Zn3In10Ge2As3PS12 (P63mc) / ML-hybrid DFT (HSE06) / electronic permittivity: 7.0